Learned estimates of DFT results for materials that may not exist (not simulated directly).

Ga3SrMo2O9 (space group Pccn)
functional: ML-r2SCAN+U shifted to the HSE06 gap
optical anisotropy Δn in the long-wavelength limit: 0.192

ScAgMgF6 (space group P42nm)
functional: ML-r2SCAN shifted to the HSE06 gap
optical anisotropy Δn in the long-wavelength limit: 0.0231

CdGaAg3Ge2S8 (space group P2)
functional: ML-r2SCAN shifted to the HSE06 gap
optical anisotropy Δn in the long-wavelength limit: 0.041

Ca2SrMoO6 (space group I4/m)
functional: ML-r2SCAN shifted to the HSE06 gap
optical anisotropy Δn in the long-wavelength limit: 0.030